Estimates, from a fitted model

Columns: ML-estimated elastic stiffness constant C11 [GPa]; ML-estimated bulk modulus [GPa]; ML-estimated hardness [GPa]; ML-estimated coefficient of thermal expansion [ppm/°C]
Nb4N2.412O0.268 [R-3m, No. 166], 470, 270, 13.0, 6.7
Ti0.4Ge0.6O2, 250, 149, 9.6, 6.4
Sm5Ni2RhO11, 240, 153, 9.2, 10
Sr0.94Ba0.06Si2, 90, 51, 4.55, 13
Bi0.95Sb0.05I3, 22, 11.6, 0.67, 28
Er2Sn2S7, 100, 68, 3.31, 12
K2RuBr6, 22, 15.5, 0.84, 35
SrB8O13, 150, 66, 9.8, 14
C0.92Ge0.08, 800, 343, 68, 2.4
TiVFe, 260, 176, 7.7, 9
LaRb2, 8, 4.74, 0.285, 44
In0.8Cr0.2Te0.99, 47, 30.9, 1.39, 16
Ho2Sb6Ge3Te15, 75, 36.9, 0.87, 18
Cs2LiBr6Bi [Fm-3m, No. 225], 30, 16.5, 0.59, 37
Na2ReAg2Cl8, 28, 21.9, 0.83, 28
Rb3Er2Se3Br9Cl6, 24, 12.5, 0.74, 35
Ba3CoTe0.3Sb1.7O9, 180, 116, 6.1, 12
Nb3As7, 270, 140, 7.7, 8
ZrMn3, 170, 123, 6.9, 15
HgI0.85Cl0.15, 20, 16.5, 0.305, 57
Al0.8Co6.32W0.748Mo0.132, 280, 209, 4.96, 11
Cu1.92Se0.09O0.81N0.18, 130, 100, 2.47, 9
MnGa12, 100, 67, 2.73, 21
WNbV, 330, 238, 5.3, 6.4
TaMnMo [Im-3m], 370, 219, 8.0, 7.0
RbCrO2, 230, 129, 7.4, 12
PrSbO4 [P42/mnm, No. 136], 240, 146, 7.3, 6.6
AsBa, 62, 35.8, 2.25, 16
Ir0.9Mo0.1, 611, 340, 4.27, 6.5
LaGe3, 110, 67, 2.19, 15
Au2.64Ag0.4Al0.88B0.08 [Pm-3m], 170, 139, 3.32, 17
FeAgSn, 130, 88, 2.74, 18